Rough figures, taken from calculations and perturbed at random

## m-hafnium oxide, In-Ba pair (In_Hf–Ba_Hf)
approximate HSE06 results
remark: the host may rearrange around Ba_Hf–In_Hf(0); the host may rearrange around Ba_Hf(+1); a lower state of Ba_Hf(+1) may be missing; the host may rearrange around In_Hf(+1)
association energy for Fermi level at the host's own trapped hole's level (> 0 is attractive): -0.09 eV